At the ML-r²SCAN+rVV10 level, Al4Te3Se2S (I41md) (at 300 K) shows a frequency below which heat is carried (50%) of 28.0 cm-1.